Estimates, from a fitted model

Each compound, then its ML-estimated Debye temperature Θ_D [kelvin]
Na2SSb2Ti2 is 208
Ho3Si3Mo3Ir3W is 314
Li4Bi2S5 is 246
Li2GeSe3 is 228
Fm-3m LuW2Al is 280
Lu0.83Sc0.17MnSi is 355
Na2MoSe4 is 160
HBr0.94Cl0.06 is 138
TiGeRh2 is 344
MgRh3C is 342
Mn2Sb12Mo is 235
YbCu8.8Al3.2 is 347
La0.5Gd0.5 is 154
MnO3 is 296
CeCu4N8 is 321
Fm-3m CrCo2Si is 490
MnFeMg2 is 369
Be0.25Si0.75 is 660
Ti4OPd2 is 312
La9Ge3Ru2Rh15 is 210
SrFe3Sb18As2Pt5 is 249
YSi2B2 is 582
Bi0.995Mg3S0.001Sb0.995Te0.009 is 197
TaBaS2 is 245